Read every value below as a machine-learned estimate of what the stated method would give, not as a calculation or measurement. Some random noise has been added.

Entry for the Nb(110)/MgTiO3(10-14) boundary decorated with 1.3e15 Mn atoms per square centimetre (remark: not checked against measurements): estimated r2SCAN work of separation (relaxed, with the impurity staying on whichever surface gives the lower energy) = 1.7 J/m².
Our estimated HSE06 estimate of the binding energy (positive if bound) for neutral pair from neutral constituents for the Ru-Li pair (Ru_Ge–Liᵢ) in diamond-cubic Ge (Fd3̄m, #227) is 1.3 eV.
Estimated work of separation (relaxed separated slabs minus the joined interface, per unit area, with the impurity on its preferred side) for the Cr(110)/Ta-terminated tungsten carbide-structured TaN(10-12) interface after the addition of 5.8e14 H atoms per square centimetre (remark: this method has passed no lab check, and failed one on pairs that react) (estimated r²SCAN+rVV10): 3.12 J/m².
For Cr at an interstitial site where Os (hcp) meets Ge(111) (remark: an idealized interface), estimated r2SCAN gives the interfacial segregation energy (energy at the preferred interface site, taking the semiconductor interior as zero) as -3.1 eV.
Property: separation energy per unit area (after relaxation, impurity kept on the side that minimizes the energy); system: Si2N2O(110) coated with Co(0001), with Cl at an areal density of 13.2 nm^-2 at the boundary (remark: not checked against measurements); estimated r2SCAN value: 0.9 J/m².
Based on estimated HSE06, the interstitial trapping energy (energy before capture minus energy after, neutral charge states throughout) for a monovacancy with four Al substituted in its first shell in diamond cubic Si (Fd-3m) with the Mn interstitial attached is estimated at 2.4 eV.
Density functional theory with estimated HSE06 puts the association energy (neutral defects, energy cost of separating the pair) for a complex of an Au dopant on a Si site and an interstitial Ta atom in zincblende SiGe (alloy in an ordered configuration) at 1.86 eV.
Result for a F atom occupying a Si lattice site next to the vanadium interstitial in zinc-blende SiGe (F-43m, No. 216, alloy in an ordered configuration), estimated HSE06 level, binding energy (positive if they attract) (between neutral defects): 1.8 eV.
The estimated HSE06 number for the binding energy (positive if they attract) (between neutral defects) of an interstitial carbon atom complexed with an interstitial titanium atom (C_i–Ti_i) in cubic zinc telluride (F-43m) is 4.0 eV.
Estimated r2SCAN | Be substituting for Si at the interface of Si(001) with an overlayer of a-Ga2O3 (remark: an idealized interface; a learned potential made the glass) | minimum segregation energy (interface minus semiconductor interior, at the most favourable site) | -1.2 eV
In this work, the interface segregation energy (referenced to the dopant inside the semiconductor, negative if the best interface site attracts it) for the Be-on-Si substitution placed at the a-Ta0.8Zr0.2O2.4-on-SiGe3(001) interface (remark: an idealized interface; a learned potential made the glass) at the estimated r2SCAN level is about -0.9 eV.
